Neither calculated nor measured, every value below is a machine-learned model's estimate of what the named method would find. Some random noise has been added.

System: Ir(111) on ilmenite-type ZnTiO3(0001) with 1/2 ML of Ti between them (remark: this method failed a lab check: a work of adhesion's change between two substrates); functional: ML-predicted r2SCAN+rVV10; relaxed film-substrate work of separation: about 3.6 J/m2.
The pair binding strength (energy by which the neutral pair lies below its separate neutral constituents) that ML-predicted HSE06 assigns to an extra Mo atom between lattice sites adjacent to a single Zn interstitial in CeO2 is 0.7 eV.
What does ML-predicted HSE06 give for the pairing energy (isolated neutral defects minus neutral pair, positive if bound) of Pd occupying one Si site directly beside Co at a site normally held by Si in silicon? about 0.39 eV.
We report the ML-predicted HSE06 pair stabilization energy (energy saved by combining two neutral defects into a neutral complex) for the Ni interstitial in the first coordination shell of the Cl interstitial in germanium as 0.2 eV.
Note that the ML-predicted r2SCAN segregation energy (best interface site versus semiconductor bulk, negative values favour pile-up) for a single S atom replacing Ge at the interface between Er3Si5 and Ge(110) (remark: an idealized interface) is -4.19 eV.
In ML-predicted r2SCAN, the solute segregation energy (energy with the dopant at its preferred interface site less that with it in the semiconductor) associated with Al at a site normally held by Ge at the boundary between Ge(110) and a film of Li (remark: an idealized interface) is -0.7 eV.
When SiGe containing Sr at a site normally held by Ge and a single Bi atom replacing Si as nearest neighbours is treated with ML-predicted HSE06, the binding energy (separated minus paired, all defects neutral) is 1.8 eV.
Within ML-predicted r2SCAN, the relaxed work of separation (impurity left on the energetically preferred surface) for Al(001)/orthorhombic perovskite-type LaScO3(100) with an amount of B equivalent to 1.00 ML between film and substrate (remark: not checked against measurements) comes to about 1.4 J/m².
ML-predicted r2SCAN puts the bulk-to-interface transfer energy (dopant energy at the best interface site minus that in the semiconductor) for the Hf_i defect at the buried interface of ReSi-covered SiGe(001) (remark: an idealized interface) at about -2.43 eV.
Question: For an interstitial C atom and Br occupying one N site side by side in GaN (remark: all defects neutral), what is the defect-pair binding energy in ML-predicted HSE06? Answer: 1.53 eV.
